Estimates, from a fitted model

# ML-estimated volume per atom [Å³]; ML-estimated Debye temperature [K]; ML-estimated formation enthalpy [eV per atom]; ML-estimated shear modulus [GPa]
Ni2S = 12.52, 367, -0.37, 52
Mg0.92SiNi1.08O4 = 9.91, 706, -2.6, 86
CoTa0.4Nb1.6O6 = 11.36, 481, -2.6, 72
Rb3P2Br9 = 33.8, 138, -1.1, 7.1
RbScH2AsO4F3 = 13.97, 316, -2.4, 19.0
BaCl2O7F2 = 14.12, 240, -1.0, 10.8
NaNbBr6 = 31.0, 131, -1.2, 6.5
SrBeF4 = 12.63, 384, -4.0, 28.8